Surrogate-model predictions (not calculations)

CaPd3As (Imma, No. 74), (1 2 1) slab
functional: ML-DFT (r2SCAN)
E_surf: 1.02 J/m2

Zr2Sn3Zn (P6_3/mmc, No. 194), (0001) slab
functional: ML-DFT (r2SCAN)
work function: 4.46 eV

NaDyF4 (Fm-3, No. 202)
functional: ML-DFT (r2SCAN)
effective mass of holes: 7.2 m₀

amorphous As20Te40Se40
functional: ML-r²SCAN with HSE06's shift
remark: a learned potential made the glass; this method failed a lab check
estimated Eg (Tauc): 0.87 eV

BL LuSe3
functional: ML-r²SCAN+rVV10
remark: this method failed a lab check
interfacial work of separation: 0.385 J/m2

Be3InBP4 (P-43m)
functional: ML-DFT (r2SCAN)
plasma frequency ωp: 1.76 eV

Pnnm OsP2(010) on Ima2 Ca2Ga2O5(110)
functional: ML-r²SCAN+rVV10 with HSE06 band edges
ΔEv (film relative to the substrate): 0.87 eV

La5Mn2P5Ru3 (I4mm, No. 107)
functional: ML-DFT (r2SCAN)
shear modulus G: 48.1 GPa

RuIr5Ga6 (Immm, No. 71), (1 1 2) slab
functional: ML-DFT (r2SCAN)
E_ads(F) from r2SCAN: -0.31 eV

ZnSeO4 (Pnma, No. 62)
functional: ML-DFT (r2SCAN)
estimated band gap: 3.16 eV

TaBO4(100) on Al5C3N(0001)
functional: ML-r²SCAN+rVV10 with HSE06 band edges
ΔEv (film relative to the substrate): -3.65 eV

Co2FeAl(110)/LaN(100) interface
functional: ML-r²SCAN+rVV10
remark: this method failed a lab check
separation work: 1.71 J/m2

Zn2AlSbTe2 (Imm2), (100) surface
functional: ML-r²SCAN+rVV10
E_surf: 0.55 J/m2

KGaPo2 (C2/c)
functional: ML-hybrid DFT (HSE06)
estimated band gap: 1.33 eV

Mg8Ga2TcMo (I4mm, No. 107)
functional: ML-DFT (r2SCAN)
shear modulus G: 38.1 GPa

Li6C3S2 (P2_1/c, No. 14)
functional: ML-DFT (r2SCAN)
isotope-pure κph at T = 300 K, averaged over directions (BTE, r2SCAN): 2.57 W/(m·K)

amorphous S48Se43Ta9
functional: ML-DFT (r2SCAN)
remark: a learned potential made the glass
εs: 7.7

ZnNbO3F (C2/m, No. 12), (1 1 -1) slab, from the bulk band edges
functional: ML-DFT (r2SCAN)
VBM depth below vacuum: 7.41 eV

amorphous Sn0.47Ge0.25Hf0.22Si0.06O2
functional: ML-r²SCAN+rVV10
remark: a learned potential made the glass
modulus of elasticity: 109 GPa

ZrRu(110)/Si(110) interface, fit 4
functional: ML-r²SCAN+rVV10
remark: this method failed a lab check
separation work: 3.74 J/m2

LuW7 (Im-3m), (110) surface
functional: ML-RPBE
RPBE ΔE_ads(*H): -0.84 eV

amorphous Al0.75Si0.25OxNy (N/(N+O) = 0.62)
functional: ML-r²SCAN+rVV10
remark: a learned potential made the glass
modulus of elasticity: 208 GPa

Cd3I5 (P-3m1), neutral Cd vacancy, Cd-rich
functional: ML-r²SCAN+rVV10
E_f: 0.88 eV

Fm-3m Pt(110) on Fm-3m NdN(100)
functional: ML-r²SCAN+rVV10 with HSE06 band edges
remark: this method failed a lab check; 4f levels left out
n-SBH: -0.18 eV